Output of a DFT surrogate for real and hypothetical materials (not simulated directly).

Formula  Symmetry  Functional  Result
CrRe2Zn  No. 123  ML-r2SCAN  interband ε2 (1.25 eV) 39.3
Sb2Sn2Zn  No. 8  ML-r2SCAN+rVV10  colour CIELAB (L*) 79.2
C6H10Cu4I4N8Sn2  No. 2  ML-r2SCAN+rVV10  longitudinal sound speed 2.77 km/s
F-43m CdTe(110) on R-3c InF3(0001)  -  ML-r2SCAN+rVV10  interface dipole -1.01 eV
Rh14Sn3Y2Zn5  No. 47  ML-r2SCAN  elastic constant (C33) 254 GPa
Li4PbTl3  No. 139  ML-r2SCAN  cohesive energy 2.14 eV/atom
C14H11FN2OS  P-1  ML-r2SCAN+rVV10  formation energy with spin-orbit coupling -0.14 eV/atom
Au2Zn(101) surface  No. 139  ML-r2SCAN  tensile surface stress averaged over directions 1.08 N/m